Learned estimates of DFT results (not simulated directly).

We ran ML-r²SCAN on Bi3Ti11C7 in Pm-3m and found that its shear modulus G is 94 GPa.
When Cs2Al2O9As2 in P-1 is calculated with ML-r²SCAN, the shear modulus G is 17.2 GPa.
When the BaSi/AlGaN2 (000-1) metal-semiconductor junction is calculated with ML-r2SCAN with HSE06 band edges (remark: this method failed a lab check), the Schottky barrier height for electrons is 2.27 eV.
When the (001) face of CdTc2Zr3 in P4/mmm is calculated with an ML model of the study of adsorption in HSE06 (starting from r2SCAN's structures), the ΔE_ads(CO) at the HSE06 level is -3.15 eV.
When the (101) face of TmHfN2 in P4/mmm is calculated with ML-r2SCAN+rVV10, the surface energy γ is 2.34 J/m^2.
We ran ML-r2SCAN+U on NiP2O7 in R-3 and found that its effective mass of a hole (m*h) is 6.3 mₑ.
When the Ag3In/GaN (10-10) metal-semiconductor junction is calculated with ML-r2SCAN with HSE06 band edges (remark: this method failed a lab check), the Schottky barrier height for electrons is 1.24 eV.
When tetragonal Zr2Ni (211) deposited on rhombohedral InSe (0001), lattice match 2 is calculated with ML-r2SCAN+rVV10 (remark: this method failed a lab check), the W_sep is 2.08 J/m^2.
When Al20Si4P15 in Cm is calculated with ML-r²SCAN, the electrical resistivity at 300 K is 54 μΩ-cm.
When Al7Ga8Ag15YLiSe32 in P1 is calculated with ML-HSEsol, the estimated band-gap energy is 1.95 eV.
When NbW3 in Immm is calculated with ML-r²SCAN, the estimated band-gap energy is 0.00 eV.
We ran ML-r²SCAN on Pt8Fe5Y3 in P2/m and found that its ωp is 3.23 eV.
We ran ML-HSEsol on Sr2CaO2I2 in C2/m and found that its low-frequency dielectric constant is 9.8.
When a Sn/Hg0.3125Cd0.0625Mg0.625S heterostructure (substrate: Si0.90625Ge0.09375(001)) is calculated with ML-HSE06+SOC (remark: this method failed a lab check), the valence-band offset (Sn minus Hg0.3125Cd0.0625Mg0.625S) is 2.07 eV.
When the (001) face of Be2Cd3O5 in I4/mmm is calculated with ML-PBEsol, the electron work function is 4.49 eV.
We ran ML-HSE06 on CdHg2S3 in Imm2 and found that its estimated band-gap energy is 0.87 eV.
We ran ML-r²SCAN on a neutral missing B atom (V_B) in Ca6BN5 in P6_3/mcm (B-rich growth conditions) and found that its energy of formation is 5.91 eV.
We ran ML-HSE06 on Ba2Sr3N2Te2 in P-3 and found that its estimated band-gap energy is 1.98 eV.
When a Si-on-Ga substitution (Si_Ga) in Cr2GaRbO8 in C2/m is calculated with ML-HSE06 (remark: further charges may be stable), the (+1/0) level relative to the valence band maximum is 2.51 eV.
We ran ML-r2SCAN with HSE06 band edges on N vacancy in CdSnNP in I212121 (remark: further charges may be stable) and found that its (0/−1) level relative to the valence band maximum is 0.90 eV.
When an AlP/GaAs1−xSbx (x = 0.75) heterostructure (substrate: InP(001)) is calculated with ML-HSE06+SOC (remark: this method failed a lab check), the valence-band offset (AlP minus GaAs0.25Sb0.75) is -1.29 eV.
When a native W interstitial (W_i) in WMgCa2O6 in P2_1/c (at the allowed chemical potentials that minimize its formation energy) is calculated with ML-r2SCAN with HSE06 band edges (remark: further charges may be stable), the defect formation energy with EF halfway between the VBM and CBM is 0.51 eV.
When an orthorhombic KO (111)/trigonal BaMg2Bi2 (0001) heterostructure is calculated with ML-r2SCAN+rVV10 with HSE06 band edges, the valence-band offset (KO minus BaMg2Bi2) is -2.19 eV.
When iridium dissolved at low concentration in Te in Fm-3m is calculated with ML-r²SCAN, the enthalpy of solution from the pure element is -0.43 eV.